Estimates for ideal, clean interfaces

{"compound": "Pm-3m AuZn(110) with a R-3c Ti2O3(01-12) overlayer", "method": "ML-r²SCAN+rVV10", "work of separation [J m-2]": 1.4}
{"compound": "Fm-3m Ni(100) on I-42d CdSnAs2(110)", "method": "ML-r²SCAN+rVV10", "remark": "this method failed a lab check: work of separation", "work of separation [J m-2]": 2.5}